SnGeOF2 in C2/m, monoclinic, at 300 K / ML-r²SCAN+rVV10 / median heat-carrier lifetime 5 ps